Predictions of a model fitted to DFT for known or invented materials:

formula; theory; remark; formation energy [eV atom⁻¹]
amorphous Al13Sb14Te73; ML-r2SCAN+D3; a learned potential made the glass; -0.1
amorphous Si0.73Y0.27O0.932N0.622; ML-DFT-r2SCAN; a learned potential made the glass; -2.3